crystal	space group	functional	highest plasma frequency [eV]
La2Zn15Ag8Au2	P-6	ML-r2SCAN	5.15